Output of a DFT surrogate for real and hypothetical materials (not first-principles results):

Within ML-r2SCAN+rVV10 with HSE06 band edges, the Ta(110)/PdSe2 monolayer contact (remark: this method failed a lab check) is found to have an n-type SBH of 1.17 eV. Within ML-r2SCAN+rVV10 with HSE06 band edges, the Nb(110)/SnO monolayer contact (remark: this method failed a lab check) is found to have an n-type SBH of 1.61 eV. Within ML-r2SCAN+rVV10 with HSE06 band edges, the As(01-12)/SnS monolayer contact (remark: this method failed a lab check) is found to have an n-type SBH of 1.25 eV. the AuIn2(111)/BiOCl monolayer contact was studied in ML-r2SCAN+rVV10 with HSE06 band edges (remark: this method failed a lab check), where its n-type SBH equals -0.29 eV. Within ML-r2SCAN+rVV10 with HSE06 band edges, the Re(10-10)/GeS monolayer contact (remark: this method failed a lab check) is found to have an n-type SBH of 0.81 eV. the As(01-12)/MoSi2N4 monolayer contact was studied in ML-r2SCAN+rVV10 with HSE06 band edges (remark: this method failed a lab check), where its n-type SBH equals 0.78 eV. monolayer WSe2 on VS2 was studied in ML-r2SCAN+rVV10 with HSE06 band edges (remark: this method failed a lab check), where its n-type SBH equals 1.75 eV. the Co(10-10)/GaTe monolayer contact was studied in ML-r2SCAN+rVV10 with HSE06 band edges (remark: this method failed a lab check), where its n-type SBH equals 0.61 eV. Within ML-r2SCAN+rVV10 with HSE06 band edges, the Pt(111)/GeS monolayer contact (remark: this method failed a lab check) is found to have an n-type SBH of 1.17 eV. Within ML-r2SCAN+rVV10 with HSE06 band edges, monolayer α-In2Se3 (octahedral In down) on RhTe2 (remark: this method failed a lab check) is found to have an n-type SBH of -0.15 eV. the Pb(111)/Sb2Te3 monolayer contact was studied in ML-r2SCAN+rVV10 with HSE06 band edges (remark: this method failed a lab check), where its n-type SBH equals -0.25 eV. the Cd(10-10)/GaTe monolayer contact was studied in ML-r2SCAN+rVV10 with HSE06 band edges (remark: this method failed a lab check), where its n-type SBH equals 0.53 eV. Within ML-r2SCAN+rVV10 with HSE06 band edges, monolayer SnSe2 on Pd(110) (remark: this method failed a lab check) is found to have an n-type SBH of 0.18 eV. the NiSi2(111)/α-In2Se3 monolayer (tetrahedral In down) contact was studied in ML-r2SCAN+rVV10 with HSE06 band edges (remark: this method failed a lab check), where its n-type SBH equals 0.51 eV. Within ML-r2SCAN+rVV10 with HSE06 band edges, the Al(110)/BiOCl monolayer contact (remark: this method failed a lab check) is found to have an n-type SBH of -0.41 eV. the Nb(110)/MoSi2N4 monolayer contact was studied in ML-r2SCAN+rVV10 with HSE06 band edges (remark: this method failed a lab check), where its n-type SBH equals 0.06 eV.